Machine-learning estimates.

formula & space group & functional & ideal solar cell efficiency for a 0.5 μm thick absorber with direct absorption only [%] \\
\hline
C$_2$H$_9$ClScN$_3$O$_3$S & P$\bar{1}$, #2 & ML-r2SCAN+rVV10 shifted to the HSE06 gap & 0 \\
BaSe$_2$ & I4$_1$/amd, #141 & ML-r2SCAN+rVV10 shifted to the HSE06 gap & 14 \\
Zn4Lu2O7 & P63/mmc & ML-r2SCAN shifted to the HSE06 gap & 5 \\
MnBaP$_2$O$_6$ & P2$_1$/c, #14 & ML-r2SCAN shifted to the HSE06 gap & 0 \\
PbCa$_5$Cl$_{12}$ & C2/m, #12 & ML-r2SCAN shifted to the HSE06 gap+SOC & 0 \\
CsH$_2$F$_3$ & C2/c, #15 & ML-r2SCAN shifted to the HSE06 gap & 0 \\
C$_6$H$_{20}$CuN$_{10}$ & P$\bar{1}$, #2 & ML-r2SCAN+rVV10 shifted to the HSE06 gap & 0 \\
CoZrF6 & Fm-3m & ML-r2SCAN shifted to the HSE06 gap & 0 \\
TiIBr$_2$ & Amm2, #38 & ML-r2SCAN+U+rVV10 shifted to the HSE06 gap & 11 \\
copper(II) tetrafluoroborate & #12 & ML-r2SCAN+U shifted to the HSE06 gap & 0 \\
NiP$_2$O$_4$ & P4$_2$/mbc, #135 & ML-r2SCAN+U shifted to the HSE06 gap & 0 \\
KCdI3 & Pna21 & ML-r2SCAN+rVV10 shifted to the HSE06 gap & 0 \\
RbNaSeO3 & P-3m1 & ML-r2SCAN shifted to the HSE06 gap & 0 \\
V$_2$AmK$_2$RbS$_8$ & P$\bar{3}$m1, #164 & ML-r2SCAN shifted to the HSE06 gap & 26 \\
AlScMg$_{12}$Li$_2$O$_{16}$ & P2$_1$/c, #14 & ML-r2SCAN shifted to the HSE06 gap & 0 \\
UCsBr$_5$ & C2/c, #15 & ML-r2SCAN+U+rVV10 shifted to the HSE06 gap & 1 \\
C$_2$H$_8$N$_6$NiSe$_2$ & R$\bar{3}$, #148 & ML-r2SCAN+rVV10 shifted to the HSE06 gap & 1 \\
RbMnAlS$_3$ & Pnma, #62 & ML-r2SCAN shifted to the HSE06 gap & 0 \\
ordered Li$_{0.5}$K$_{0.5}$FeCl$_{4}$ & C2/m & ML-r2SCAN+U+rVV10 shifted to the HSE06 gap & 1 \\
CaBeO2 & P3121 & ML-r2SCAN shifted to the HSE06 gap & 0 \\
Sc$_2$NiSbO$_6$ & P$\bar{1}$, #2 & ML-r2SCAN+U shifted to the HSE06 gap & 4 \\
NbCo$_2$BaF$_8$ & P$\bar{1}$, #2 & ML-r2SCAN+U shifted to the HSE06 gap & 13 \\
Sr$_3$As$_2$O$_8$ & R$\bar{3}$m, #166 & ML-r2SCAN shifted to the HSE06 gap & 0 \\
C16H16Cl2GaNO3 & P-1 & ML-r2SCAN+rVV10 shifted to the HSE06 gap & 2 \\